Estimated by a model fitted to DFT

The first-neighbour pair formed by a single W atom replacing Hf and substitutional W on the Hf site in polar orthorhombic HfO2 (Pca21) was studied in surrogate HSE06 (remark: shallow levels aren't counted), where its energy of the 0/-1 transition above the valence band top equals 4.73 eV.